Q: What does ML-evGW0 give for Cd2As2O7 in Fd-3m, no. 227?
A: The estimated E_gap is 2.35 eV.

Q: What does ML-GW (G0W0 from HSE06) give for Sb4TeO13 in Imma, no. 74?
A: The estimated E_gap is 3.58 eV.

Task: estimate the ML-hybrid DFT (HSE06) result for ThRh5As2 in Immm, no. 71.
Answer: estimated E_gap 0.00 eV

Task: estimate the ML-hybrid DFT (HSE06) result for La2IrPdC in P4/mmm, no. 123.
Answer: estimated E_gap 0.00 eV

Task: estimate the ML-hybrid DFT (HSE06) result for CsAlSe3 in P21/c, no. 14.
Answer: estimated E_gap 2.92 eV

Task: estimate the ML-hybrid DFT (HSE06) result for Si13H17ClN2O in P-1.
Answer: estimated E_gap 3.55 eV

Task: estimate the ML-hybrid DFT (HSE06) result for Cd3SF4 in Cc.
Answer: estimated E_gap 2.49 eV

Task: estimate the ML-hybrid DFT (HSE06) result for CsBaMnTe4 in P21/m, no. 11.
Answer: estimated E_gap 0.00 eV

Task: estimate the ML-DD-r2SCANH with spin-orbit coupling result for Sr3As4S9 in Pna21, no. 33.
Answer: estimated E_gap 2.56 eV

Task: estimate the ML-hybrid DFT (HSE06) result for HfF4·3H2O in P21/c, no. 14.
Answer: estimated E_gap 8.37 eV

Q: What does ML-hybrid DFT (HSE06) give for Ra6Cu2N in P21/c?
A: The estimated E_gap is 0.00 eV.

Q: What does ML-GW (G0W0 from r2SCAN) give for Ra2CeO4 in I4/mmm, no. 139?
A: The estimated E_gap is 4.49 eV.

Task: estimate the ML-hybrid DFT (HSE06) result for ZnNiAs2O7 in P21/c, no. 14.
Answer: estimated E_gap 4.17 eV

Task: estimate the ML-hybrid DFT (HSE06) result for Sr23BeHf4O32 in Pnnm, no. 58.
Answer: estimated E_gap 4.72 eV

Task: estimate the ML-hybrid DFT (HSE06) result for RuNb38O39 in Pmmm, no. 47.
Answer: estimated E_gap 0.00 eV

Q: What does ML-hybrid DFT (HSE06) give for ordered Cs1.5K0.5IrI4Cl2 in Imm2, no. 44?
A: The estimated E_gap is 1.06 eV.